Estimated by a model fitted to DFT

* ferroelectric orthorhombic HfO2, P_Hf-Ta_Hf: ML-predicted DFT-HSE06 (remark: shallow levels aren't counted) transition level above valence band (-1/-2) 4.94 eV
* theta-Al2O3 [#12], S_O-Na_i: ML-estimated DFT-HSE06 (remark: shallow levels aren't counted) transition level above valence band (+2/+1) 0.8 eV
* alpha-quartz SiO2 [#154], Ca_Si-V_Si: estimated DFT-HSE06 (remark: shallow levels aren't counted) transition level above valence band (-4/-6) 6.42 eV
* A-type La2O3, Sn_La-Sr_La: ML-predicted DFT-HSE06 (remark: shallow levels aren't counted) transition level above valence band (0/-2) 3.72 eV
* 4H-SiC, Ti_Si-C_i: ML-estimated DFT-HSE06 (remark: shallow levels aren't counted) transition level above valence band (+1/0) 1.36 eV
* beta-Ga2O3 [C2/m], Br on O's site next to Nb on Ga's site: ML-estimated DFT-HSE06 (remark: shallow levels aren't counted) transition level above valence band (+2/+1) 3 eV
* zincblende InP, Sc substitutional on In adjacent to vanadium in an interstitial position: surrogate DFT-HSE06 (remark: shallow levels aren't counted) transition level above valence band (+2/+1) 0.69 eV
* diamond cubic Si [Fd-3m], Sb on Si's site next to interstitial Co: estimated DFT-HSE06 (remark: shallow levels aren't counted) transition level above valence band (+2/+1) 0.74 eV
* bixbyite In2O3 [Ia-3], Na on In's site next to Ti on In's site: ML-DFT-HSE06 (remark: shallow levels aren't counted) transition level above valence band (0/-1) 0.73 eV
* zincblende GaAs [#216], C_As-Mo_Ga: ML-estimated DFT-HSE06 (remark: shallow levels aren't counted) transition level above valence band (0/-1) 1.09 eV
* monoclinic ZrO2, Be_i-Ni_i: ML-DFT-HSE06 (remark: shallow levels aren't counted) transition level above valence band (+3/+2) 2.6 eV
* cubic MgO [#225], K_Mg-Te_O: estimated DFT-HSE06 (remark: shallow levels aren't counted) transition level above valence band (+5/+4) 0.1 eV
* tetragonal rutile SnO2, Mg_Sn-N_O: estimated DFT-HSE06 (remark: shallow levels aren't counted) transition level above valence band (+3/+2) 1.23 eV
* monoclinic ZrHfO4 [#7], Mg_Zr-Si_Zr, long-range-ordered alloy: surrogate DFT-HSE06 (remark: shallow levels aren't counted) transition level above valence band (-2/-4) 5.34 eV
* wurtzite AlN [P63mc], As on N's site next to Fe on Al's site: ML-estimated DFT-HSE06 (remark: shallow levels aren't counted) transition level above valence band (+2/+1) 0.68 eV
* 3C-GaP, Mg_Ga-V_Ga: ML-DFT-HSE06 (remark: shallow levels aren't counted) transition level above valence band (-2/-3) 1.18 eV